| compound | symmetry | case | method | remark | result |
|---|---|---|---|---|---|
| crystalline Ta₃TiN₄ deposited on a-HfSiO₄, with 2 interfacial O atoms per nm² | - | - | ML-r²SCAN | a learned potential made the glass; this method failed a lab check | gate electrode EWF 4.8 eV |
| CaSc₄CuO₈ | P-62c, #190 | - | ML-HSE | - | ε_inf 4.1 |
| ordered Hf₀.₂₅Zr₀.₇₅O₂ | P-1, #2 | W_{Hf} defect, under the most favorable growth conditions for the defect | ML-r2SCAN with HSE06 band edges | further charges may be stable | formation energy ΔE_f with the Fermi level at the center of the bandgap 0.1 eV |
| Nd₂SiO₄Se | Pbcm, #57 | - | ML-r2SCAN+rVV10 | 4f levels left out | predicted bandgap 3.0 eV |
| MgRu₂Ir₃ | Cmm2, #35 | - | ML-r²SCAN | without LO-TO splitting | highest-frequency Γ mode without LO–TO splitting 271 1/cm |
| Rb₄HgP₂ | R-3m, #166 | - | ML-r2SCAN+rVV10 | - | effective mass (holes) 3.1 m_e |
| CsIF₂ | P6₃/mmc, #194 | - | ML-DD-RSH-CAM with spin-orbit coupling | - | predicted bandgap 6.6 eV |
| Sn₂MgMnSe₄ | P2/m, #10 | at a temperature of 300 K | ML-r²SCAN | - | isotopically pure lattice thermal conductivity 1.3 W/(m·K) |